Surrogate-model predictions

surrogate r²SCAN+rVV10 run on Pd4S(100) (P-421c)/Ni3Si(110) (Pm-3m) junction finished: work per unit area to separate the interface into two free surfaces = 4.1 J m⁻²
surrogate r²SCAN+rVV10 run on Ho(0001) (P63/mmc)/NdGa2(0001) (P6/mmm) junction finished: work per unit area to separate the interface into two free surfaces = 2.8 J m⁻²
surrogate r²SCAN+rVV10 run on FeAl6(001) (Cmcm)/Ti3Se4(10-10) (P63/m) junction finished: work per unit area to separate the interface into two free surfaces = 1.5 J m⁻²
surrogate r²SCAN+rVV10 run on PbTe(110) (Fm-3m)/BaHBr(001) (P4/nmm) junction finished: work per unit area to separate the interface into two free surfaces = 0.4 J m⁻²